All results below come from a machine-learned surrogate that estimates what the named method would give; none is a calculation or measurement. Some random noise has been added.

The ML-r2SCAN value of the segregation energy for one Al atom in place of a host Si atom at the interface of VIr on Si(001) (remark: an idealized interface) is -1.61 eV.
ML-r2SCAN predicts the dopant segregation energy (best interface site relative to the semiconductor interior, negative if the interface is preferred) for the Be_Si substitutional defect at the interface between amorphous HfTiO4 and Si(001) (remark: an idealized interface; a learned potential made the glass) to be about -0.78 eV.
If ML-r2SCAN is used for an interface between GdSi and Si(110) containing Pt at an interstitial site (remark: an idealized interface), the resulting interfacial segregation energy (energy at the preferred interface site, taking the semiconductor interior as zero) is -3.68 eV.
The ML-r2SCAN number for the energy of segregation (dopant at the optimal interface site minus dopant in the semiconductor) of the Ni interstitial at the boundary between SiGe(110) and a film of Rh2P (remark: an idealized interface) is -1.85 eV.
ML-r2SCAN puts the segregation energy (best interface site versus semiconductor bulk, negative values favour pile-up) for a single Pt interstitial at an interface site in the NiSb/Si(001) stack (remark: an idealized interface) at -2.45 eV.
Checked the ML-r2SCAN interfacial segregation energy for the O_i defect where V3Ge meets Si(001) (remark: an idealized interface) and got about 0.40 eV.
System: the Nb interstitial at an interface site in the Ga (α-gallium)/Si(111) stack (remark: an idealized interface); functional: ML-r2SCAN; solute segregation energy (energy with the dopant at its preferred interface site less that with it in the semiconductor): -2.3 eV.
Property: interface segregation energy (referenced to the dopant inside the semiconductor, negative if the best interface site attracts it); system: the Ti interstitial at the buried interface of HfOs-covered Si(110) (remark: an idealized interface); ML-r2SCAN value: about -2.15 eV.
In the ML-r2SCAN description of Lu3Si5 on Ge(111) with In on the Ge sublattice at the interface (remark: an idealized interface), the bulk-to-interface transfer energy (dopant energy at the best interface site minus that in the semiconductor) is -0.6 eV.
Entry for interstitial Na at the buried interface of HfGa3-covered Si(110) (remark: an idealized interface): ML-r2SCAN dopant segregation energy (best interface site relative to the semiconductor interior, negative if the interface is preferred) = -1.2 eV.
Turning to a single F interstitial at the junction of amorphous HfSiO4 and Si(001) (remark: an idealized interface; a learned potential made the glass), the ML-r2SCAN solute segregation energy (energy with the dopant at its preferred interface site less that with it in the semiconductor) amounts to about -1.5 eV.
We report the ML-r2SCAN minimum segregation energy (interface minus semiconductor interior, at the most favourable site) for one Ge atom in place of a host Si atom at the interface between Y2In and Si(001) (remark: an idealized interface) as -0.3 eV.
When an interface between amorphous SiO2 and SiGe3(001) containing one As atom in place of a host Si atom (remark: an idealized interface; a learned potential made the glass) is treated with ML-r2SCAN, the interfacial segregation energy (energy at the preferred interface site, taking the semiconductor interior as zero) is -0.39 eV.
Note that the ML-r2SCAN dopant segregation energy (positive if the dopant prefers the semiconductor interior to every interface site) for the amorphous Y0.8Al0.2O1.5/Si(001) heterointerface hosting a substitutional Al atom (remark: an idealized interface; a learned potential made the glass) is -1.0 eV.
The ML-r2SCAN data give the interface segregation energy for amorphous Tb2O3 on Si(001) with In substituting for Si at the interface (remark: an idealized interface; a learned potential made the glass) as -0.2 eV.
